Values estimated by a neural network for real and hypothetical materials (not calculations).

[ML-r2SCAN] CrRh on top of a-ZrO2 (remark: a learned potential made the glass; this method failed a lab check): EWF = 4.34 eV
[ML-r2SCAN] crystalline HfTaN2 on top of a-HfO2, with 7 interfacial O atoms per nm² (remark: a learned potential made the glass; this method failed a lab check): EWF = 4.39 eV
[ML-r2SCAN] crystalline Ti3Ir on amorphous Al2O3 with 7 O/nm² between them (remark: a learned potential made the glass; this method failed a lab check): EWF = 4.00 eV
[ML-r2SCAN] Nb3Hf on top of a-Al2O3 (remark: a learned potential made the glass; this method failed a lab check): EWF = 3.78 eV
[ML-r2SCAN] BeGa on top of a-ZrO2 (remark: a learned potential made the glass; this method failed a lab check): EWF = 3.74 eV
[ML-r2SCAN] Zr3Nb on top of a-ZrO2 (remark: a learned potential made the glass; this method failed a lab check): EWF = 3.73 eV
[ML-r2SCAN] GaV on amorphous HfO2 (remark: a learned potential made the glass; this method failed a lab check): EWF = 3.97 eV
[ML-r2SCAN] CaPt on top of a-ZrO2, with 4.5 interfacial O atoms per nm² (remark: a learned potential made the glass; this method failed a lab check): EWF = 3.90 eV
[ML-r2SCAN] AlSi3 on top of a-HfSiO4 (remark: a learned potential made the glass; this method failed a lab check): EWF = 3.93 eV
[ML-r2SCAN] NbSn3 on top of a-HfO2 (remark: a learned potential made the glass; this method failed a lab check): EWF = 4.26 eV
[ML-r2SCAN] crystalline RhOs on top of a-HfO2 (remark: a learned potential made the glass; this method failed a lab check): EWF = 4.79 eV
[ML-r2SCAN] crystalline OsYN2 on amorphous Al2O3 with 7 O/nm² between them (remark: a learned potential made the glass; this method failed a lab check): EWF = 4.68 eV